Estimated by a model fitted to DFT

| crystal | theory | work of separation [J m⁻²] |
|---|---|---|
| orthorhombic WP2 (010)/hexagonal Dy (0001) | ML-predicted r2SCAN+rVV10 | 3.51 |